Surrogate-model predictions for real and hypothetical materials (not calculations)

[ML-HSE06] Bi6SeO12 (R-3), (11-20) facet, from the bulk band edges: ionization energy = 5.4 eV
[ML-r²SCAN and r²SCAN+rVV10] SrCs2S2 (I41/amd): electronic permittivity = 3.4
[ML-r²SCAN] Tl2MgCdF6 (P4/mmm): estimated band gap = 4.4 eV
[ML-r²SCAN+rVV10] Y3MgAlTe7 (P63): hole mass = 0.6 m_e
[ML-r²SCAN+rVV10] Ta(110) coating on VC(001) (remark: this method failed a lab check): work of separation = 4.2 J/m²
[ML-HSE06+SOC] interface of Sn0.09375Ge0.90625 with In0.5Ga0.5As0.75P0.25 on InAs(110) (remark: this method failed a lab check): electron barrier from the first layer into the second = 0.2 eV
[ML-r²SCAN with HSE06's shift] amorphous K33Y9Se58 (remark: a learned potential made the glass; this method failed a lab check): estimated Tauc gap = 2.1 eV
[ML-HSE06+SOC] interface of In0.375Ga0.625As0.25P0.75 with Sn0.09375Si0.90625 on Ge(001) (remark: this method failed a lab check): hole barrier from the first layer into the second = -0.3 eV